Approximate values from a learned model for real and hypothetical materials (not simulated directly)

We ran ML-r2SCAN+rVV10 shifted to the HSE06 gap on Ca4Ta6O19 (Cmcm) and found that its lowest photon energy with direct absorption coefficient α_dir ≥ 1 μm⁻¹ is 4.7 eV.
When monoclinic CrS2O6 (C2/c, No. 15) is calculated with ML-r2SCAN shifted to the HSE06 gap, the lowest photon energy with direct absorption coefficient α_dir ≥ 1 μm⁻¹ is 3.7 eV.
When AgCrHfTe4 (P2/m) is calculated with ML-r2SCAN shifted to the HSE06 gap, the lowest photon energy with direct absorption coefficient α_dir ≥ 1 μm⁻¹ is 0.7 eV.
When triclinic MoNiLa2O6 (P-1, No. 2) is calculated with ML-r2SCAN+U shifted to the HSE06 gap, the lowest photon energy with direct absorption coefficient α_dir ≥ 1 μm⁻¹ is 2.0 eV.
We ran ML-r2SCAN shifted to the HSE06 gap on monoclinic SrVO3H (P21/c, No. 14) and found that its lowest photon energy with direct absorption coefficient α_dir ≥ 1 μm⁻¹ is 3.3 eV.
We ran ML-r2SCAN+rVV10 shifted to the HSE06 gap on triclinic C36H28CuTe2O2 (P-1, No. 2) and found that its lowest photon energy with direct absorption coefficient α_dir ≥ 1 μm⁻¹ is 2.2 eV.
We ran ML-r2SCAN+rVV10 shifted to the HSE06 gap on triclinic Cd4Zn5H2Cl18 (P1, No. 1) and found that its lowest photon energy with direct absorption coefficient α_dir ≥ 1 μm⁻¹ is 4.7 eV.
When rhombohedral UF2Br (R-3m, No. 166) is calculated with ML-r2SCAN+rVV10 shifted to the HSE06 gap, the lowest photon energy with direct absorption coefficient α_dir ≥ 1 μm⁻¹ is 2.6 eV.
We ran ML-r2SCAN+rVV10 shifted to the HSE06 gap on orthorhombic HfTl2Br2Cl4 (Pma2, No. 28) and found that its lowest photon energy with direct absorption coefficient α_dir ≥ 1 μm⁻¹ is 4.6 eV.
We ran ML-r2SCAN+U shifted to the HSE06 gap on orthorhombic Zn2V4Ti2Ta2RbO16 (Cmc21, No. 36) and found that its lowest photon energy with direct absorption coefficient α_dir ≥ 1 μm⁻¹ is 1.6 eV.
We ran ML-r2SCAN shifted to the HSE06 gap on rhombohedral V6BaHg4O18 (R3c, No. 161) and found that its lowest photon energy with direct absorption coefficient α_dir ≥ 1 μm⁻¹ is 3.1 eV.
When LaLi2O4 (R-3) is calculated with ML-r2SCAN shifted to the HSE06 gap, the lowest photon energy with direct absorption coefficient α_dir ≥ 1 μm⁻¹ is 2.6 eV.
When rhombohedral Mo2CdHg2O8 (R-3m, No. 166) is calculated with ML-r2SCAN shifted to the HSE06 gap, the lowest photon energy with direct absorption coefficient α_dir ≥ 1 μm⁻¹ is 3.7 eV.
When trigonal BiBaLiCl6 (P312, No. 149) is calculated with ML-r2SCAN+rVV10 shifted to the HSE06 gap, the lowest photon energy with direct absorption coefficient α_dir ≥ 1 μm⁻¹ is 5.0 eV.
We ran ML-r2SCAN+rVV10 shifted to the HSE06 gap on trigonal Al2MgSrSe5 (P-3m1, No. 164) and found that its lowest photon energy with direct absorption coefficient α_dir ≥ 1 μm⁻¹ is 2.8 eV.
When Na2FeSbO6 (P21/c) is calculated with ML-r2SCAN+U shifted to the HSE06 gap, the lowest photon energy with direct absorption coefficient α_dir ≥ 1 μm⁻¹ is 1.9 eV.
When SrCa2Sb2 (P-3m1) is calculated with ML-r2SCAN+rVV10 shifted to the HSE06 gap, the lowest photon energy with direct absorption coefficient α_dir ≥ 1 μm⁻¹ is 2.3 eV.
We ran ML-r2SCAN+rVV10 shifted to the HSE06 gap on orthorhombic Sn2Tl4CeLa3S10 (Ibca, No. 73) and found that its lowest photon energy with direct absorption coefficient α_dir ≥ 1 μm⁻¹ is 2.3 eV.
When monoclinic ZnN2H6Br2 (C2/m, No. 12) is calculated with ML-r2SCAN+rVV10 shifted to the HSE06 gap, the lowest photon energy with direct absorption coefficient α_dir ≥ 1 μm⁻¹ is 5.3 eV.
When RbTiP2O7 (P21/c) is calculated with ML-r2SCAN+U shifted to the HSE06 gap, the lowest photon energy with direct absorption coefficient α_dir ≥ 1 μm⁻¹ is 3.4 eV.
We ran ML-r2SCAN+rVV10 shifted to the HSE06 gap on tetragonal Ga2BeTe4 (P-42m, No. 111) and found that its lowest photon energy with direct absorption coefficient α_dir ≥ 1 μm⁻¹ is 1.6 eV.
When rhombohedral BeSiF6 (R-3, No. 148) is calculated with ML-r2SCAN shifted to the HSE06 gap, the lowest photon energy with direct absorption coefficient α_dir ≥ 1 μm⁻¹ is 9.9 eV.
We ran ML-r2SCAN+rVV10 shifted to the HSE06 gap on orthorhombic AuCdCsSe2 (Cmme, No. 67) and found that its lowest photon energy with direct absorption coefficient α_dir ≥ 1 μm⁻¹ is 3.2 eV.
When triclinic ZrRh2S5 (P-1, No. 2) is calculated with ML-r2SCAN+rVV10 shifted to the HSE06 gap, the lowest photon energy with direct absorption coefficient α_dir ≥ 1 μm⁻¹ is 1.4 eV.